Approximate values: calculated results with some random noise added.

We report the approximate PBE0 binding energy (positive if they attract) (Zn_Ga(-1) + Zn_Ga(0) → Zn_Ga–Zn_Ga(-1)) for Zn on Ga's site next to Zn on Ga's site in InGaZnO4 (P2/m, an ordered alloy) as about -0.01 eV.
Here the binding energy (positive if they attract) (Si_Hf(-2) + Ta_Hf(0) → Si_Hf–Ta_Hf(-2)) for the Si(Hf)–Ta(Hf) pair in ferroelectric orthorhombic HfO2 is given by approximate PBE0 as about 0.44 eV.
With the approximate r2SCAN functional, the binding energy (positive if they attract) (C_O(+6) + Sn_Hf(0) → C_O–Sn_Hf(+6)) for C on O's site next to Sn on Hf's site in monoclinic HfO2 (P21/c) (remark: the host may rearrange around C_O–Sn_Hf(+6); C_O–Sn_Hf(+6) may not be converged; the host may rearrange around C_O(+6); C_O(+6) may not be converged) works out to -0.4 eV.
According to approximate HSE06, the binding energy (positive if they attract) (C_O(+1) + Zr_Si(0) → C_O–Zr_Si(+1)) for C on O's site next to Zr on Si's site in alpha-quartz SiO2 (P3221) (remark: the host may rearrange around C_O–Zr_Si(+1)) equals 1.01 eV.
Approximate HSE06 binding energy (positive if they attract) (Fermi level at the valence band's top) for Te on As's site next to a vacancy of Ga in zinc-blende GaAs (F-43m) (remark: v_Ga can rearrange into a lower defect): about 0.85 eV.
Within the approximate r2SCAN approximation, the binding energy (positive if they attract) (v_Ca(-2) + F_i(-1) → v_Ca–F_i(-3)) for the Va(Ca)–F(i) pair in fluorite CaF2 (remark: v_Ca–F_i(-3) may not be converged) takes the value -0.65 eV.
Density functional theory with approximate r2SCAN puts the binding energy (positive if they attract) (Zn_Ga(0) + H_i(+1) → Zn_Ga–H_i(+1)) for Zn on Ga's site next to interstitial H in β-Ga2O3 (C2/m) at about 0.31 eV.
The binding energy (positive if they attract) (F_O(+1) + v_O(-1) → F_O–v_O(0)) for the F(O)–Va(O) pair in monoclinic HfO2, according to approximate HSE06, is 0.5 eV.
Result for the As(Si)–C(Si) pair in low quartz (SiO2) (remark: the host may rearrange around As_Si–C_Si(-1)), approximate HSE06 level, binding energy (positive if they attract) (Fermi level at mid-gap): 0.71 eV.
Note on the C(O)–Na(i) pair in α-quartz SiO2 (remark: C_O–Na_i(+2) may not be converged): binding energy (positive if they attract) (C_O(+1) + Na_i(+1) → C_O–Na_i(+2)) with approximate PBE0 is -0.01 eV.
Estimated binding energy (positive if they attract) (B_C(-1) + v_C(0) → B_C–v_C(-1)) for the B(C)–Va(C) pair in 3C-SiC (approximate r2SCAN): 0.5 eV.
The entry for F on N's site next to Zn on Ga's site in wurtzite GaN (P63mc) records the approximate r2SCAN binding energy (positive if they attract) (F_N(+2) + Zn_Ga(-1) → F_N–Zn_Ga(+1)) as about 2.10 eV.
For a system consisting of the C(O)–Ca(Ga) pair in monoclinic Ga2O3 (remark: the host may rearrange around C_O–Ca_Ga(+1); the host may rearrange around C_O(+2)), the approximate HSE06 binding energy (positive if they attract) (C_O(+2) + Ca_Ga(-1) → C_O–Ca_Ga(+1)) is 0.8 eV.
We report the approximate HSE06 binding energy (positive if they attract) (Li_Ga(-1) + Be_i(+2) → Li_Ga–Be_i(+1)) for the Li(Ga)–Be(i) pair in GaN (remark: Li_Ga–Be_i can rearrange into a lower defect) as 3.10 eV.
The binding energy (positive if they attract) (Te_As(+1) + H_i(-1) → Te_As–H_i(0)) obtained with approximate HSE06 for the Te(As)–H(i) pair in AlAs is 0.60 eV.
The binding energy (positive if they attract) (C_Ga(+1) + H_i(-1) → C_Ga–H_i(0)) obtained with approximate HSE06 for the C(Ga)–H(i) pair in GaN is about 2.9 eV.
Modelling C on N's site next to In on Ga's site in wurtzite GaN (P63mc) with approximate r2SCAN, one finds that the binding energy (positive if they attract) (C_N(0) + In_Ga(0) → C_N–In_Ga(0)) is 0.09 eV.
